Estimates, from a fitted model

# ML-estimated fundamental band gap [eV]
As2In8S15 = 2.19
Ca2O6SrW = 3.61
Sr2.93La1.07Bi3 = 0.13
Cd0.26Zn0.74O = 2.65
Br8In4Pd = 2.16
AsClCu3O4 = 2.42
RbCd0.16Hg0.84Cl3 = 3.43
Cd0.153Ba0.847Se = 2.88
BeBr4Li2 = 6.74
ordered Zn0.5Mg1.5C (I41/amd, #141) = 1.70
Ga0.71In0.29As0.7Sb0.3 = 0.69
CdGeSe4Sr = 2.45
Rb1.9Tl0.1S = 2.51
Sn0.99Ta0.01O2 = 3.85
GaN0.92As0.08 = 2.57
HoNaSe2 (R-3m, #166) = 3.12